Machine-learning estimates, not calculations

With ML-predicted DFT-HSE06, we obtain for K_Hf–Si_Hf in polar orthorhombic HfO2 [Pca21] a binding energy (energy cost of separating the pair) for neutral pair from neutral constituents of 1.1 eV.
With ML-predicted DFT-HSE06, we obtain for As_C–N_i in 4H-SiC [P63mc] a binding energy (energy cost of separating the pair) for As_C⁺¹ + N_i⁻¹ → (As_C–N_i)⁰ of 0.38 eV.
With ML-DFT-HSE06, we obtain for Lu_In–S_O in cubic In2O3 a binding energy (energy cost of separating the pair) for Lu_In⁰ + S_O⁺⁴ → (Lu_In–S_O)⁺⁴ of 0.11 eV.
Calculations on Mo_Al–Na_Al in AlN with surrogate DFT-HSE06 yield a binding energy (energy cost of separating the pair) for Mo_Al⁺² + Na_Al⁰ → (Mo_Al–Na_Al)⁺² of 1.56 eV.
With estimated DFT-HSE06, we obtain for Pd_Si–Cr_i in Si a binding energy (energy cost of separating the pair) for Pd_Si⁰ + Cr_i⁺¹ → (Pd_Si–Cr_i)⁺¹ of 0.86 eV.
Calculations on Be on Ga's site next to Cd on Ga's site in β-Ga2O3 [C2/m] with ML-estimated DFT-HSE06 yield a binding energy (energy cost of separating the pair) for neutral pair from neutral constituents of 0.73 eV.
With ML-DFT-HSE06, we obtain for Be_Al–Si_Al in alpha-Al2O3 [R-3c] a binding energy (energy cost of separating the pair) for EF = Ev + Eg/2 of 0.64 eV.
Calculations on As on N's site next to Se on N's site in wurtzite GaN [P63mc] with surrogate DFT-HSE06 yield a binding energy (energy cost of separating the pair) for As_N⁺¹ + Se_N⁺¹ → (As_N–Se_N)⁺² of -0.12 eV.
With ML-estimated DFT-HSE06, we obtain for S_N–Be_i in β-Si3N4 a binding energy (energy cost of separating the pair) for S_N⁺¹ + Be_i⁺² → (S_N–Be_i)⁺³ of -1.24 eV.
With ML-predicted DFT-HSE06, we obtain for Li_Mg–Lu_Mg in MgO a binding energy (energy cost of separating the pair) for Li_Mg⁰ + Lu_Mg⁺¹ → (Li_Mg–Lu_Mg)⁺¹ of 0.21 eV.
Calculations on Hf_In–Y_In in CuAu-I ordered In0.5Ga0.5As [P-4m2] (chemically ordered alloy) with ML-DFT-HSE06 yield a binding energy (energy cost of separating the pair) for Hf_In⁺¹ + Y_In⁰ → (Hf_In–Y_In)⁺¹ of 0.01 eV.
With ML-DFT-HSE06, we obtain for F_As–As_i in AlAs a binding energy (energy cost of separating the pair) for F_As⁰ + As_i⁰ → (F_As–As_i)⁰ of 2.35 eV.
With ML-estimated DFT-HSE06, we obtain for S_O–Cr_i in alpha-quartz GeO2 [P3121] a binding energy (energy cost of separating the pair) for n-type limit, EF = Ec of 0.52 eV.
Calculations on Al on Zr's site next to Ba on Zr's site in monoclinic ZrO2 [P21/c] with estimated DFT-HSE06 yield a binding energy (energy cost of separating the pair) for Fermi level at the host's own trapped hole's level of 0.84 eV.
With estimated DFT-HSE06, we obtain for Se_As–Ta_Ga in GaAs a binding energy (energy cost of separating the pair) for p-type limit, EF = Ev of -0.83 eV.
Calculations on As_O–Be_i in α-quartz SiO2 with ML-DFT-HSE06 yield a binding energy (energy cost of separating the pair) for neutral pair from neutral constituents of 2.56 eV.